Within ML-r2SCAN on a learned potential's paths, Al migration by the interstitial mechanism in RuPt2Al3 (P4/mmm) (path: the easiest) is found to have a migration barrier of 0.74 eV. Within ML-r2SCAN, the (114) surface of Ti6Zn4Cu2Pt3 (Immm) is found to have a surface energy of 1.84 J/m². Within ML-r2SCAN, SrCuGa3 (I4mm) is found to have a shear modulus of 38.0 GPa. glassy 63.9SiO2·24.5B2O3·6.1Ga2O3·5.4Sc2O3 was studied in ML-r2SCAN+rVV10 (remark: a learned potential made the glass), where its Young's modulus equals 50.0 GPa.